Surrogate-model predictions for possibly hypothetical materials

Sc24GeTe11S24 (Pmmm), (100) surface by ML-r²SCAN -> surface energy 0.47 J m-2
SiO2 (021) (Pbcn) by ML-r²SCAN -> surface energy 1.28 J m-2
SrBaF (100) (P4/nmm) by ML-r²SCAN -> surface energy 0.36 J m-2
CuMgF5 (110) (Imma) by ML-r²SCAN -> surface energy 0.53 J m-2
Y8GeBi3Te4 (R-3m), (12-32) surface by ML-r2SCAN+rVV10 -> surface energy 0.73 J m-2
LiYNi2Ge2 (Pmc21), (021) surface by ML-r²SCAN -> surface energy 1.27 J m-2
Th2Mg3 (103) (Immm) by ML-r²SCAN -> surface energy 1.00 J m-2
MgCdSn (10-14) (R-3) by ML-r2SCAN+rVV10 -> surface energy 0.62 J m-2
Sr8GeSb (P4mm), (102) surface by ML-r2SCAN+rVV10 -> surface energy 0.48 J m-2
ZrTiSbAs (10-12) (P-3m1) by ML-r²SCAN -> surface energy 1.24 J m-2
CdMg3Ca12Te16 (116) (I-4m2) by ML-r²SCAN -> surface energy 0.40 J m-2
CoMn2Te4 (42-1) (C2/m) by ML-r²SCAN -> surface energy 0.32 J m-2
Sc8CAs3Te4 (R-3m), (0001) surface by ML-r²SCAN -> surface energy 0.85 J m-2
TiNiAs (101) (Pnma) by ML-r²SCAN -> surface energy 1.63 J m-2
Zn3W2O9 (10-2) (P2_1/m) by ML-r²SCAN -> surface energy 0.46 J m-2
SrLaCuGe3 (110) (Fmmm) by ML-r²SCAN -> surface energy 0.88 J m-2
TaReSi (10-10) (P-62m) by ML-r2SCAN+rVV10 -> surface energy 3.07 J m-2
Mn4AuZnN2 (10-13) (P-6m2) by ML-r²SCAN -> surface energy 1.36 J m-2
Y3Zr12ScP4 (110) (Pmm2) by ML-r²SCAN -> surface energy 1.59 J m-2
Sc2Pd9Te (001) (P4/mmm) by ML-r²SCAN -> surface energy 1.08 J m-2
CsNb2O6 (110) (Fd-3m) by ML-r²SCAN -> surface energy 0.48 J m-2
Mg3RhAg2In3 (P-62m), (11-21) surface by ML-r²SCAN -> surface energy 0.86 J m-2
Fe6NiPt (Pm-3), (111) surface by ML-r²SCAN -> surface energy 2.26 J m-2
Sb3Te3AsS3 (01-15) (R3m) by ML-r²SCAN -> surface energy 0.19 J m-2
Hf3TiAs8O28 (100) (F-43m) by ML-r2SCAN+rVV10 -> surface energy 0.86 J m-2
Sc3InC2 (P63/mmc), (0001) surface by ML-r²SCAN -> surface energy 1.30 J m-2
SrNbO3 (R-3c), (10-17) surface by ML-r²SCAN -> surface energy 1.41 J m-2
BaBiScSe4 (100) (C2) by ML-r2SCAN+rVV10 -> surface energy 0.51 J m-2
Hf3GeO (2-1-12) (P-31m) by ML-r²SCAN -> surface energy 1.69 J m-2
CaMgRh2Ge2 (11-20) (P-3m1) by ML-r²SCAN -> surface energy 1.19 J m-2
YCuP2 (113) (Fmm2) by ML-r²SCAN -> surface energy 1.04 J m-2
Pr3Tm2Ir2 (510) (C2/c) by ML-r²SCAN -> surface energy 0.96 J m-2